Crystal & Space group & System & Functional & Remark & (+1/0) charge transition level above the VBM [eV] \\
\hline
Li4Mo3S5 & P-1 & Hf on Mo's site & ML-HSE & further charges may be stable & 0.30 \\
ZnBeSe2 & #8 & Se on the Be site (Se(Be)) & ML-r2SCAN+rVV10 with HSE06 band edges & further charges may be stable & 0.71 \\
Cs2PdF6 & #225 & native Cs interstitial (Cs(i)) & ML-r2SCAN with HSE06 band edges & further charges may be stable & 3.34 \\
Li4GeO4 & Cmcm & O vacancy & ML-DD-RSH-CAM & further charges may be stable & 4.40 \\
Gd2O2(O2) & C2/m & N on O's site & ML-HSE & further charges may be stable & 2.04 \\
Al2MgZnTe5 & #36 & Te vacancy defect (v(Te)) & ML-r2SCAN+rVV10 with HSE06 band edges & further charges may be stable & 0.77 \\
Sr2VN3 & #15 & vanadium-site Mo (Mo(V)) & ML-r2SCAN with HSE06 band edges & further charges may be stable & 2.31 \\
LaSb3S6 & #166 & native La interstitial (La(i)) & ML-r2SCAN+rVV10 with HSE06 band edges & further charges may be stable & 1.54 \\